Estimates from a network trained on simulations (not first-principles results):

1. rhombohedral SmKS2 in R-3m, #166: ML-r2SCAN and r2SCAN+rVV10 static relative permittivity 11.6